Within ML-r2SCAN, tetragonal Fe2Pt3Au (P4/mmm) is found to have an ωp of 6.51 eV.

Within ML-r2SCAN with HSE06's shift, a-SiMgON (34.1 at.% Si, 9.6 at.% Mg, 12.9 at.% O and 43.3 at.% N) (remark: a learned potential made the glass; this method failed a lab check) is found to have an estimated optical band gap Eg from the Tauc plot of 4.75 eV.